Machine-learning estimates, not calculations

ML-estimated HSE06 predicts that Na on In's site next to interstitial Li in bixbyite In2O3 (Ia-3) (remark: shallow levels aren't counted) has a thermodynamic charge transition level (+1/0) from the valence band of 0.5 eV.

estimated HSE06 predicts that the W_Al substitutional defect immediately neighbouring a vacancy on the Al sublattice in B3 AlAs (remark: shallow levels aren't counted) has a thermodynamic +1/0 level above the valence band of 0.45 eV.

ML-estimated HSE06 predicts that a single S atom replacing N with the F_O substitutional defect as its nearest neighbour in Si2N2O (Cmc21) (remark: shallow levels aren't counted) has a thermodynamic charge transition level (+2/0) from the valence band of 2.92 eV.

ML-estimated HSE06 gives the Y_Al substitutional defect with substitutional Ni on the Al site as its nearest neighbour in wurtzite AlN (remark: shallow levels aren't counted) a transition level above valence band (-1/-2) of 4.93 eV.

ML-HSE06 gives Ga on W's site next to Hf on W's site in bulk 2H-WSe2 (remark: shallow levels aren't counted) a transition level above valence band (0/-1) of 0.29 eV.

ML-predicted HSE06 predicts that a single Fe atom replacing Zr immediately neighbouring substitutional C on the Zr site in monoclinic ZrO2 (remark: shallow levels aren't counted) has a transition level for +2/+1 relative to the VBM of 0.62 eV.

estimated HSE06 predicts that the Al_Hf-Fe_i pair in monoclinic HfO2 (P21/c) (remark: shallow levels aren't counted) has an energy of the +2/+1 transition above the valence band top of 2.2 eV.

surrogate HSE06 gives the Cd_In substitutional defect immediately neighbouring the Al-on-In substitution in crystalline InGaZnO4, with Ga and Zn ordered in rows (remark: shallow levels aren't counted) a +1/0 level, VBM-referenced of 0.19 eV.

estimated HSE06 predicts that a complex of a germanium atom occupying a silicon site and a Cr_i interstitial in α-quartz SiO2 (remark: shallow levels aren't counted) has a transition level above valence band (+2/+1) of 2.21 eV.

estimated HSE06 gives a complex of hafnium at a silicon site and a phosphorus atom occupying a silicon site in β-Si3N4 (P63/m) (remark: shallow levels aren't counted) a transition level above valence band (+1/-1) of 3.63 eV.

ML-predicted HSE06 predicts that a Pt_Si substitution next to interstitial chromium in zinc-blende SiGe (an ordered alloy) (remark: shallow levels aren't counted) has a transition level above valence band (0/-1) of 0.93 eV.

estimated HSE06 predicts that Sc substituting for Ga and the Ni-on-Ga substitution side by side in monoclinic Ga2O3 (remark: shallow levels aren't counted) has a ε(0/-1) referenced to the valence band edge of 1.52 eV.

surrogate HSE06 gives a complex of nitrogen at a carbon site and tellurium replacing a carbon atom in cubic diamond (C) (remark: shallow levels aren't counted) a (+3/+2) level measured from the valence band maximum of 0.42 eV.